Compound	Space group	Theory	Compression modulus [GPa]
SbTeSe4	C2/m, monoclinic	ML-r²SCAN+rVV10	33.3
Ta5W	Cmmm	ML-DFT (r2SCAN)	217